These calculated values have been blurred a little, so none is exact.

Approximate HSE06 binding energy (energy cost of separating the pair) for Fermi level at the conduction band minimum for a defect pair of Mg replacing Ti and Mg replacing Ti in antiferrodistortive STO (remark: sensitive to the host's soft mode; the perfect host can distort, which the reference lacks): about -0.57 eV.
The approximate HSE06 binding energy (energy cost of separating the pair) for Fermi level in the middle of the gap for F on O's site next to Ti on Hf's site in HfSiO4 (I41/amd) is about 0.49 eV.
Checked the approximate r2SCAN binding energy (energy cost of separating the pair) for (La_Hf-Ta_Hf)^• from La_Hf^× + Ta_Hf^• for a defect pair of Ta replacing Hf and La replacing Hf in monoclinic hafnia and got 0.00 eV.
The approximate HSE06 data give the binding energy (energy cost of separating the pair) for Fermi level in the middle of the gap for a defect pair of an O-site vacancy and C replacing O in c-indium(III) oxide (remark: C_O–v_O(+6) may not be converged; C_O(+6) may not be converged) as about -1.55 eV.
This section concerns a defect pair of N replacing O and N replacing O in C-type scandia, whose binding energy (energy cost of separating the pair) for (N_O-N_O)^••• from N_O^• + N_O^•• in approximate PBE0 is 3.75 eV.
The short answer is that the approximate HSE06 binding energy (energy cost of separating the pair) for (Zn_Ga-V_O)′ from Zn_Ga′ + V_O^× for a defect pair of an O-site vacancy and Zn on the Ga site in IGZO (P2/m, long-range-ordered alloy) is 0.43 eV.
Density functional theory with approximate HSE06 puts the binding energy (energy cost of separating the pair) for Fermi level at the conduction band minimum for Ti on Al's site next to Y on Al's site in wurtzite AlN (P63mc) at 0.5 eV.
The predicted binding energy (energy cost of separating the pair) for (F_O-O_i)′ from F_O^• + O_i′′ for F on O's site next to interstitial O in HfO2 (Pca21) (remark: F_O–O_i(-1) has rearranged away from the named sites), using approximate PBE0, is 1.43 eV.
The approximate HSE06 number for the binding energy (energy cost of separating the pair) for Fermi level at the valence band maximum of a defect pair of H at an interstitial site and H at an interstitial site in zinc-blende cadmium telluride (F-43m) is about 0.3 eV.
For a system consisting of Ge on Ga's site next to a vacancy of N in wurtzite GaN (P63mc), the approximate r2SCAN binding energy (energy cost of separating the pair) for (Ge_Ga-V_N)^× from Ge_Ga^• + V_N′ is about 1.00 eV.
According to approximate r2SCAN, the binding energy (energy cost of separating the pair) for (Ge_In-Zr_In)^•• from Ge_In^• + Zr_In^• for Ge on In's site next to Zr on In's site in bixbyite In2O3 (Ia-3) equals -0.53 eV.
The approximate HSE06 prediction for the binding energy (energy cost of separating the pair) for Fermi level at the conduction band minimum of Sn on In's site next to a vacancy of As in CuAu-I ordered InGaAs2 (P-4m2, an ordered alloy) is about 0.13 eV.
With the approximate HSE06 functional, the binding energy (energy cost of separating the pair) for Fermi level in the middle of the gap for a defect pair of F at an interstitial site and Nb replacing Hf in monoclinic hafnia (P2_1/c) (remark: Nb_Hf–F_i can rearrange into a lower defect; F_i can rearrange into a lower defect) works out to 0.32 eV.
What does approximate r2SCAN give for the binding energy (energy cost of separating the pair) for (Sr_Hf-Zr_Hf)^•• from Sr_Hf^•• + Zr_Hf^× of a defect pair of Zr replacing Hf and Sr replacing Hf in ferroelectric orthorhombic hafnia (remark: the host may rearrange around Sr_Hf–Zr_Hf(+2); the host may rearrange around Sr_Hf(+2))? 0.07 eV.
Entry for Ca on Al's site next to Cl on O's site in alpha-Al2O3 (R-3c): approximate HSE06 binding energy (energy cost of separating the pair) for (Ca_Al-Cl_O)^•• from Ca_Al^• + Cl_O^• = 0.62 eV.
In approximate HSE06, the binding energy (energy cost of separating the pair) for Fermi level in the middle of the gap associated with a defect pair of an O-site vacancy and Zr replacing Y in bixbyite yttria is -0.8 eV.
Next is a defect pair of a Ga-site vacancy and As replacing N in wurtzite gallium nitride (remark: As_N–v_Ga(0) can rearrange into a lower defect; As_N–v_Ga can rearrange into a lower defect), where approximate HSE06 puts the binding energy (energy cost of separating the pair) for Fermi level at the valence band maximum at 2.98 eV.
When a defect pair of F at an interstitial site and Nb replacing Hf in monoclinic hafnia (remark: Nb_Hf–F_i can rearrange into a lower defect; F_i can rearrange into a lower defect) is treated with approximate HSE06, the binding energy (energy cost of separating the pair) for Fermi level in the middle of the gap is about 0.31 eV.
